compound, symmetry, case, functional, remark, result
cubic FeAgAl2, "Fm-3m, cubic", (331)-oriented surface, ML-r²SCAN, -, specific surface energy 1.26 J m-2
V18Ni3PdRu4Pb6, Pm-3, "Ru and Ni on each other's sites, charge: 0", ML-r²SCAN, -, formation energy of a pair of neighbouring anti-site defects -0.12 eV
orthorhombic Y4C2F, "Imma, orthorhombic", -, ML-r²SCAN, -, G-modulus 52 GPa
monoclinic La3CrIn2Rh7, "C2/m, monoclinic", -, ML-r²SCAN, -, estimated energy gap 0.00 eV
a-(TeO2)0.556(Ta2O5)0.235(TiO2)0.21, -, -, ML-r2SCAN with HSE06's shift, a learned potential made the glass; this method failed a lab check, estimated Tauc band gap 3.86 eV
AlGaSb2(110)/Ti interface, -, -, ML-r²SCAN, -, interface energy E_int -0.04 J m-2
Sr2Tm6Ge2Pt8O33, Fd-3m, -, ML-r²SCAN, without LO-TO splitting, highest optical phonon frequency at Γ 747 1/cm
triclinic Cs7Rb7Te4AsN, "P-1, triclinic", -, ML-r²SCAN, -, high-frequency dielectric constant ε∞ 4.34
a-Zn15Sb19Se43S23 (at.%), -, -, ML-r2SCAN with HSE06's shift, a learned potential made the glass; this method failed a lab check, estimated Tauc band gap 1.44 eV
I4/mmm TiAl3(001) on P63/mmc Sc2O2S(0001), -, -, ML-r2SCAN+rVV10 with HSE06 band edges, this method failed a lab check, electron barrier height 0.67 eV
hexagonal C(0001) on a monoclinic ZrS3(001) substrate, -, -, ML-r2SCAN+rVV10 with HSE06 band edges, this method failed a lab check, electron barrier height 0.23 eV
a-(SiO2)0.58(TeO2)0.42, -, -, ML-r2SCAN+rVV10, a learned potential made the glass, density 3.82 g cm⁻³
a-La0.69Ge0.31O0.862N0.528, -, -, ML-r²SCAN, a learned potential made the glass, formation energy per atom (ΔEf) -2.34 eV per atom
Ge/AlP0.75Sb0.25 on Si0.5Ge0.5(001), -, -, ML-HSE06 + SOC, this method failed a lab check, conduction-band edge of AlP0.75Sb0.25 above that of Ge -0.38 eV
a-(SiO2)0.876(K2O)0.124, -, -, ML-r2SCAN+rVV10, a learned potential made the glass, Young's modulus 46.2 GPa
CdBeS2, Amm2, -, ML-r²SCAN, -, electronic contribution to the dielectric constant from r2SCAN 5.26
monoclinic ScAs(PO4)2(SeO4), "Cc, monoclinic", (010)-oriented surface, ML-r²SCAN, -, ionisation energy 8.56 eV
a-(Al2O3)0.42(Ga2O3)0.31(B2O3)0.27, -, -, ML-r2SCAN+rVV10, a learned potential made the glass, density 3.52 g cm⁻³
monoclinic GaSiSe3, "C2/m, monoclinic", -, ML-HSE06, -, high-frequency dielectric constant ε∞ 6.78
Li2YMnSe4, P2/m, (11-1) surface, ML-r²SCAN, -, work function φ 5.07 eV
hexagonal LaYAl6, "P-6m2, hexagonal", -, ML-r²SCAN, -, incompressibility 72 GPa
a-Ge24Sb4Te19Se53 (at.%), -, -, ML-r²SCAN, a learned potential made the glass, static dielectric constant ε0 11.9
a-(BaO)0.59(ZrO2)0.41, -, -, ML-r2SCAN+rVV10, a learned potential made the glass, density 5.29 g cm⁻³
amorphous SiO2/HfO2 stack with an oxide layer whose cations are 75% thulium and 25% carbon, -, -, ML-r²SCAN, a learned potential made the glass; this method failed a lab check; the HfO2 is largely crystalline, Vth change -0.292 V